Rough figures, taken from calculations and perturbed at random.

The predicted upper-bound estimate of the three-dimensional migration energy barrier for Al migration by the interstitial mechanism in SiC (P63mc, 4H, charge +3), using approximate DFT-r2SCAN, is about 3.2 eV.
For a system consisting of Cu_i at the In₀.₅Al₀.₅As/InP(001) heterointerface (1.43×10¹⁴ per cm²), the approximate DFT-HSE06 interfacial segregation energy relative to bulk InP is about -0.03 eV.
Checked the approximate DFT-HSE06 binding energy for Fermi energy at the valence band edge (positive means attraction) for the fluorine-vacancy pair (F_O–V_O) in tetragonal GeO₂ and got -0.23 eV.
Checked the approximate DFT-r2SCAN grain boundary segregation free energy for the Ta impurity in HCP Co at T = 800 K and got -0.3 eV.
In the approximate DFT-HSE06 description of O in an interfacial interstitial site of the GaAs/Ge(001) heterostructure (1.55×10¹⁴ per cm²) (remark: a nearly equal site gives another shift), the change in the band offsets of GaAs relative to Ge is about 0.1 eV.
The dopant segregation energy referenced to the bulk obtained with approximate r2SCAN (VASP, relaxed, k points: 4) for the B-on-Si defect in atomic layer 5 (site 2, next to 4 Si atoms) of the Si/amorphous Ti₀.₅₀Si₀.₅₀ junction, sample 20 is -0.5 eV.
In approximate DFT-r2SCAN, the energy on the substitutional site in the interior of Ge relative to the main interface site associated with Pb in place of Ge or Si at the interface of Ge on Si(110) (1.59×10¹⁴ per cm²) is 0.0 eV.
For a largely disordered Pt₃Zr electrode on amorphous ZrO₂, with 2 interfacial O atoms per nm² (remark: a learned potential made the glass), the W_sep (unrelaxed) expected from approximate DFT-r2SCAN is about 4.2 J/m^2.
Using approximate DFT-r2SCAN, we find that the upper-bound estimate of the three-dimensional migration energy barrier for diffusion of interstitial nitrogen in Si (Fd3̄m, no. 227, diamond-cubic, singly positive) (remark: The lowest form's or the saddle's largest moves, in the smaller cell and then in HSE06, add up to over 0.8 Å, so HSE06's value is less sure) is 1.66 eV.
